Estimated by a model fitted to DFT

{"formula": "P4₂/mnm MgSb₂O₆ (001) grown on Pnma GeSe (100)", "xc": "ML-r2SCAN+rVV10", "separation work [J/m²]": 1.4}
{"formula": "P-3m1 PtTe₂ (0001) grown on Cmcm CaAg (001)", "xc": "ML-r2SCAN+rVV10", "separation work [J/m²]": 1.2}
{"formula": "Pm-3m SrTl (111) grown on P6₃mc MoN (11-20)", "xc": "ML-r2SCAN+rVV10", "separation work [J/m²]": 2.3}
{"formula": "Pm-3m PrHg(100) on P4/mmm Ba2Nb5O9(001)", "xc": "ML-r2SCAN+rVV10", "separation work [J/m²]": 1.9}
{"formula": "F-43m InP (111)A grown on R-3m RbLuSe₂ (0001)", "xc": "ML-r2SCAN+rVV10", "separation work [J/m²]": 0.3}
{"formula": "R-3c LaCuO₃ (01-12) grown on Pm-3m Rb₃AuO (100)", "xc": "ML-r2SCAN+rVV10", "remark": "this method failed a lab check: work of separation", "separation work [J/m²]": 1.7}
{"formula": "I4/mcm Hf2Si(001) on Pnma Ca3AsN(100)", "xc": "ML-r2SCAN+rVV10", "remark": "this method failed a lab check: work of separation", "separation work [J/m²]": 1.2}
{"formula": "P4/mbm Hf3Ge2(110) on Cmcm TiSi2(010)", "xc": "ML-r2SCAN+rVV10", "separation work [J/m²]": 3.6}